Machine-learning estimates, not calculations

[ML-predicted r2SCAN+rVV10] Pm-3m CoGa(110) on R-3m Bi2Se3(0001) (remark: this method failed a lab check: work of separation): work of separation W_sep = 0.77 J/m^2
[ML-predicted r2SCAN+rVV10] rhombohedral MgB9N (10-11) on a tetragonal SrWO4 (101) substrate: work of separation W_sep = 1.24 J/m^2
[ML-predicted r2SCAN+rVV10] orthorhombic Nb3B4 (101) on a monoclinic NbTe2 (20-1) substrate: work of separation W_sep = 1.9 J/m^2
[ML-predicted r2SCAN+rVV10] monoclinic Pd5B2 (100) on an orthorhombic YScO3 (110) substrate (remark: this method failed a lab check: work of separation): work of separation W_sep = 1.49 J/m^2
[ML-predicted r2SCAN+rVV10] monoclinic Co2Al9 (101) on a trigonal IrGe4 (0001) substrate: work of separation W_sep = 2.69 J/m^2
[ML-predicted r2SCAN+rVV10] tetragonal Hf5Te4 (110) on a cubic NdCd (100) substrate: work of separation W_sep = 1.64 J/m^2
[ML-predicted r2SCAN+rVV10] cubic Yb (100) on a cubic RbF (100) substrate (remark: this method failed a lab check: work of separation): work of separation W_sep = 0.62 J/m^2
[ML-predicted r2SCAN+rVV10] cubic Cu (110) on a hexagonal NiSb (10-11) substrate: work of separation W_sep = 2.78 J/m^2
[ML-predicted r2SCAN+rVV10] hexagonal Tm (10-10) on a cubic Ni3Ge (100) substrate: work of separation W_sep = 4.29 J/m^2
[ML-predicted r2SCAN+rVV10] hexagonal WB2 (0001) on a hexagonal YGa2 (11-20) substrate: work of separation W_sep = 3.76 J/m^2
[ML-predicted r2SCAN+rVV10] P42/nmc HfO2(101) on Pnma BaCO3(001): work of separation W_sep = 0.44 J/m^2
[ML-predicted r2SCAN+rVV10] I4/m Ti4O5(100) on Fm-3m Au(111): work of separation W_sep = 2.36 J/m^2
[ML-predicted r2SCAN+rVV10] trigonal La2O3 (01-11) on an orthorhombic AlGaN2 (100) [wurtzite (11-20)] substrate: work of separation W_sep = 2.15 J/m^2
[ML-predicted r2SCAN+rVV10] cubic ThRh3 (111) on a cubic TmAu (111) substrate: work of separation W_sep = 3.07 J/m^2
[ML-predicted r2SCAN+rVV10] Pm-3m Pd3Sn(111) on P63/mmc Re(0001): work of separation W_sep = 4.26 J/m^2
[ML-predicted r2SCAN+rVV10] cubic LaB6 (111) on a cubic Ag (110) substrate: work of separation W_sep = 1.41 J/m^2
[ML-predicted r2SCAN+rVV10] cubic YH2 (111) on an orthorhombic ZnAs (010) substrate (remark: this method failed a lab check: work of separation): work of separation W_sep = 1.3 J/m^2
[ML-predicted r2SCAN+rVV10] Cmcm CrB(021) on P6222 TaGe2(10-11): work of separation W_sep = 4.44 J/m^2
[ML-predicted r2SCAN+rVV10] P-6m2 MoP(10-10) on Pm-3m ScAl3(100): work of separation W_sep = 2.69 J/m^2
[ML-predicted r2SCAN+rVV10] Ca (001) in contact with tetragonal zirconia-type HfO2 (001) (remark: this method failed a lab check: a work of adhesion's change between two substrates): work of separation W_sep = 1.47 J/m^2
[ML-predicted r2SCAN+rVV10] Pnma LaInO3(100) on Pnma CaZrO3(100): work of separation W_sep = 2.94 J/m^2
[ML-predicted r2SCAN+rVV10] cubic TbMg (100) on a rhombohedral PtCoO2 (0001) substrate: work of separation W_sep = 5.91 J/m^2
[ML-predicted r2SCAN+rVV10] P3121 IrGe4(10-10) on Fm-3m CoSi2(111): work of separation W_sep = 2.46 J/m^2
[ML-predicted r2SCAN+rVV10] tetragonal MoO2 (100) on a tetragonal Pt3Ge (101) substrate: work of separation W_sep = 1.46 J/m^2